Rough figures, taken from calculations and perturbed at random.

The entry for Si hopping between interstitial positions in cubic Y2O3 (Ia-3, bixbyite, charge state 0) records the approximate DFT-r2SCAN 3D migration energy barrier Em as 1.5 eV.
When P migration by the interstitial mechanism in HfO2 (Pca21, polar orthorhombic, charge +5) is treated with approximate DFT-HSE06, the Em along [0 0 1] is 1.24 eV.
When Ge hopping between interstitial positions in tetragonal SnO (P4/nmm, tetragonal, charge state 0) is treated with approximate DFT-r2SCAN, the migration energy in the (0 0 1) plane is 0.73 eV.
Turning to S hopping between interstitial positions in tetragonal GeO2 (P4_2/mnm, rutile, charge state +2), the approximate DFT-HSE06 Em along [1 1 0] amounts to 2.44 eV.
Based on approximate DFT-HSE06, the migration energy in the (0 0 1) plane for Au hopping between interstitial positions in hexagonal MoS2 (P6_3/mmc, bulk 2H, charge state +1) (remark: r2SCAN's barrier changed by -0.11 eV from the smaller supercell to the larger, so it may not be converged in the cell's size) is estimated at about 0.25 eV.
For B migration by the vacancy mechanism in In2O3 (Ia-3, bixbyite, on In's site, paired with a vacancy of In, charge -3), approximate DFT-HSE06 gives the 3D migration energy barrier Em as about 2.59 eV.
Checked the approximate DFT-HSE06 Em along [0 1 0] for As hopping between interstitial positions in monoclinic Ga2O3 (C2/m, β-phase, charge state +3) and got about 1.23 eV.
With approximate DFT-HSE06, the 3D migration energy barrier Em for Zr hopping between interstitial positions in ZnTe (charge state +1, unpaired electrons: 3) (remark: The search reached its limit of time before it had tried every likely hop, so a lower path is likelier than usual; If the spin changes on the way, to 1 unpaired electrons, the barrier in r2SCAN could be as low as 1.38 eV) is about 2.07 eV.
Question: For K migration by the interstitial mechanism in ZrO2 (P21/c, monoclinic, charge +1), what is the Em along [0 1 0] in approximate DFT-r2SCAN? Answer: 2.14 eV.
Approximate DFT-HSE06 Em along [0 0 1] for C hopping between interstitial positions in trigonal GeO2 (P3_121, α-quartz, charge state 0): about 2.79 eV.
For the 3D migration energy barrier Em for B migration by the vacancy mechanism in In2O3 (Ia-3, bixbyite, on In's site, paired with a vacancy of In, charge -3), the approximate DFT-HSE06 value is about 2.32 eV.
Going by approximate DFT-r2SCAN, the migration energy in the (0 0 1) plane for Ge hopping between interstitial positions in AlN (charge state 0) should be about 1.08 eV.
With exchange and correlation described by approximate DFT-r2SCAN, the 3D migration energy barrier Em for Be migration by the vacancy mechanism in GaSb (F-43m, zinc-blende, on Ga's site, paired with a vacancy of Ga, charge -4) (remark: The guest and the vacancy have formal charges of one sign, so they may repel, and be kept together only by the definition) is 1.9 eV.
